Estimated by a model fitted to DFT

According to ML-HSE06, phosphorus replacing tellurium complexed with zirconium replacing cadmium in sphalerite-type cadmium telluride has a pairing energy (neutral defects, energy cost of separating the pair) of 2.21 eV.
At the ML-HSE06 level, Ag on Si's site next to Au on Si's site in diamond cubic Si (Fd-3m) shows a pairing energy (neutral defects, energy cost of separating the pair) of 1.72 eV.
At the ML-predicted HSE06 level, Te on S's site next to Ti on Zn's site in zinc-blende ZnS (F-43m) shows a pairing energy ($\mathrm{Te_{S}}$[0] + $\mathrm{Ti_{Zn}}$[-] → ($\mathrm{Te_{S}}$–$\mathrm{Ti_{Zn}}$)[-], energy cost of separating the pair) of 0.41 eV.
According to estimated HSE06, Hf on Ga's site next to Li on Ga's site in zinc-blende GaAs (F-43m) has a pairing energy ($\mathrm{Hf_{Ga}}$[+] + $\mathrm{Li_{Ga}}$[-] → ($\mathrm{Hf_{Ga}}$–$\mathrm{Li_{Ga}}$)[0], energy cost of separating the pair) of 0.43 eV.
According to ML-predicted HSE06, hafnium replacing yttrium complexed with tin replacing yttrium in cubic yttrium oxide (Ia$\bar{3}$) has a pairing energy (neutral defects, energy cost of separating the pair) of 2.19 eV.
At the ML-HSE06 level, B on Si's site next to interstitial N in α-quartz SiO2 (P3221) shows a pairing energy (E$_F$ at midgap, energy cost of separating the pair) of 1.47 eV.
According to ML-estimated HSE06, beryllium replacing hafnium complexed with indium replacing hafnium in monoclinic hafnium oxide (P2$_1$/c) has a pairing energy ($\mathrm{Be_{Hf}}$[0] + $\mathrm{In_{Hf}}$[-] → ($\mathrm{Be_{Hf}}$–$\mathrm{In_{Hf}}$)[-], energy cost of separating the pair) of 0.82 eV.
At the estimated HSE06 level, a cobalt interstitial defect complexed with a nickel interstitial defect in monoclinic zirconia shows a pairing energy (E$_F$ at midgap, energy cost of separating the pair) of -0.04 eV.
According to ML-predicted HSE06, F on Se's site next to Na on W's site in 2H-WSe2 (P63/mmc) has a pairing energy ($\mathrm{F_{Se}}$[0] + $\mathrm{Na_{W}}$[3-] → ($\mathrm{F_{Se}}$–$\mathrm{Na_{W}}$)[3-], energy cost of separating the pair) of 2.41 eV.
At the ML-estimated HSE06 level, a carbon interstitial defect complexed with a fluorine interstitial defect in diamond-cubic germanium shows a pairing energy (neutral defects, energy cost of separating the pair) of 1.43 eV.
According to surrogate HSE06, Cl on O's site next to Mo on Ga's site in β-Ga2O3 (C2/m) has a pairing energy (neutral defects, energy cost of separating the pair) of 0.02 eV.
According to ML-estimated HSE06, yttrium replacing lanthanum complexed with a carbon interstitial defect in hexagonal lanthanum oxide has a pairing energy (E$_F$ at the CBM, energy cost of separating the pair) of 0.14 eV.